{"compound": "Al1 Nd1 Si3", "space_group": "I4mm", "method": "ML-r2SCAN+rVV10", "remark": "4f levels left out", "predicted band gap [eV]": 0.00}
{"compound": "Bi2 Br1 La1 O4", "space_group": "P4/mmm", "method": "ML-DFT (r2SCAN)", "predicted band gap [eV]": 1.65}
{"compound": "O4 Se1 Sn1", "space_group": "P2/m", "method": "ML-r2SCAN+rVV10", "predicted band gap [eV]": 2.37}
{"compound": "F7 Rb3 Sr2", "space_group": "P42/mnm", "method": "ML-DFT (r2SCAN)", "predicted band gap [eV]": 6.42}
{"compound": "Br27 Cr3 Rb9 Rh4 V2", "space_group": "C2/m", "method": "ML-r2SCAN+U+rVV10", "predicted band gap [eV]": 0.67}
{"compound": "Mg9In4Sn3", "space_group": "P-6", "method": "ML-DFT (r2SCAN)", "predicted band gap [eV]": 0.00}
{"compound": "Ge2 N2 Th3", "space_group": "I213", "method": "ML-DFT (r2SCAN)", "predicted band gap [eV]": 0.00}
{"compound": "Na3LuI6", "space_group": "C2", "method": "ML-DFT (r2SCAN)", "predicted band gap [eV]": 4.06}
{"compound": "Al1 O6 Zn3", "space_group": "P1", "method": "ML-DFT (r2SCAN)", "predicted band gap [eV]": 0.83}
{"compound": "Ca1 O6 Rh1 U1", "space_group": "P-31c", "method": "ML-DFT (r2SCAN)", "predicted band gap [eV]": 0.26}
{"compound": "C3 Co3 Li4 Mg6 N4", "space_group": "Imma", "method": "ML-DFT (LDA)", "predicted band gap [eV]": 0.00}
{"compound": "Ta6ZrRh", "space_group": "Amm2", "method": "ML-DFT (r2SCAN)", "predicted band gap [eV]": 0.00}